Machine-learning estimates, not calculations

formula, theory, remark, ideal work of separation [J m-2]
P4/mmm FeNi(101) on Fm-3m BaF2(110), surrogate r²SCAN+rVV10, this method failed a lab check: work of separation, 0.65
P6/mmm NbAu2(11-20) on Cmcm ScGe(111), surrogate r²SCAN+rVV10, -, 2.81
ScPt(111)/iridium(111) interface, surrogate r²SCAN+rVV10, -, 3.91
niobium gallium carbide (10-10)/zinc(10-10) interface, surrogate r²SCAN+rVV10, -, 2.05
arsenic telluride (201)/BaCu4S3(021) interface, surrogate r²SCAN+rVV10, -, 0.59
Ru5Si3(010)/cobalt distannide (101) interface, surrogate r²SCAN+rVV10, -, 2.67
platinum silicide (100)/dirhodium phosphide (110) interface, surrogate r²SCAN+rVV10, -, 2.85
pentatungsten trisilicide (110)/silver sulfate (011) interface, surrogate r²SCAN+rVV10, this method failed a lab check: work of separation, 2.01
Fm-3m Al(111) on Fm-3m YSe(100), surrogate r²SCAN+rVV10, -, 1.17
R-3m CsICl2(11-20) on P4/nmm LaOCl(001), surrogate r²SCAN+rVV10, -, 0.17
LiTl(110)/silver(111) interface, surrogate r²SCAN+rVV10, -, 1.53
P-3m1 Ag2F(01-11) on P6/mmm TiB2(10-11), surrogate r²SCAN+rVV10, -, 2.01
Pm-3m CoGa(110) on P2/c MgWO4(010), surrogate r²SCAN+rVV10, this method failed a lab check: work of separation, 0.55
Im-3m W(100) on R-3m Bi2Te2Se(0001), surrogate r²SCAN+rVV10, this method failed a lab check: work of separation, 2.26
Pm-3m HoRh(110) on R-3m Ba3P2O8(0001), surrogate r²SCAN+rVV10, this method failed a lab check: work of separation, 0.88
dihafnium sulfide (0001)/sodium oxide (111) interface, surrogate r²SCAN+rVV10, this method failed a lab check: work of separation, 0.62